In place of calculations or measurements, all entries below give a machine-learned model's estimate of what the named method would yield. Some random noise has been added.

Density functional theory with ML-HSE06 puts the neutral complex binding energy for an extra Co atom between lattice sites as a nearest neighbour of the Be-on-Ge substitution in germanium at 1.3 eV.
For a pair of adjacent defects in SiGe comprising the Hf-on-Ge substitution and a single Cd atom replacing Si, the pair stabilization energy (energy saved by combining two neutral defects into a neutral complex) expected from ML-HSE06 is about 0.5 eV.
Within the ML-HSE06 approximation, the association energy (energy released on pairing, with all species neutral) for Ru on the Si sublattice next to F on a host lattice site in silicon takes the value 2.5 eV.
Note on Fe at a site normally held by Ge as a nearest neighbour of the Al_i defect in SiGe: pair stabilization energy (energy saved by combining two neutral defects into a neutral complex) with ML-HSE06 is 2.80 eV.
For one Ta atom in place of a host Si atom and Fe on a host lattice site on neighbouring sites in Si, the neutral-state binding energy expected from ML-HSE06 is about 2.61 eV.
For the Cu_i defect with an interstitial Al atom as its nearest neighbour in SiGe, ordered as zinc blende (the real alloy is random), the association energy (energy released on pairing, with all species neutral) at the ML-HSE06 level of theory is 0.6 eV.
Evaluating the neutral-state binding energy for the Ta_i defect with As occupying one Si site as its nearest neighbour in SiGe, ordered as zinc blende (the real alloy is random) with ML-HSE06 gives 0.37 eV.
The ML-HSE06 functional places the neutral-pair binding energy (positive when the pair is more stable than its separate neutral parts) for SiGe, ordered as zinc blende (the real alloy is random) containing a single Nb interstitial and Re at a site normally held by Ge as nearest neighbours at about 1.9 eV.
For a system consisting of substitutional Sb on the Si site and Zn substituting for Si on neighbouring sites in SiGe, the ML-HSE06 binding energy (separated minus paired, all defects neutral) is 1.45 eV.
When a vacancy whose nearest neighbours include two N and one Zn in germanium is treated with ML-HSE06, the overall cluster binding energy (all species neutral, positive when more stable than the fully separated parts) is about 4.2 eV.
For the AlBV complex in germanium (remark: all defects neutral), the ML-HSE06 total vacancy-dopant binding energy is about 0.99 eV.
ML-HSE06 puts the binding energy for Sn on the Ge sublattice immediately neighbouring a substitutional Ca atom in Ge (Fd-3m) (remark: all defects neutral) at 0.4 eV.
Checked the ML-HSE06 defect binding energy (pair and separate parts all uncharged, positive means bound) for Cu occupying one Ge site and one H atom in place of a host Ge atom on neighbouring sites in Ge and got 0.69 eV.
Result for germanium containing the Al interstitial attached to the SiV cluster, ML-HSE06 level, trapping energy (energy released when the neutral cluster binds one more neutral interstitial): 5.7 eV.
If ML-HSE06 is used for Cd on the Si sublattice directly beside Mn at a site normally held by Si in SiGe, the resulting binding energy (neutral pair relative to its separate neutral parts, positive if bound) is 0.7 eV.
In this work, the total binding energy (energy released on assembling the neutral cluster from isolated neutral defects) for a vacancy decorated with two B and one Be on adjacent substitutional sites in silicon at the ML-HSE06 level is about 2.8 eV.
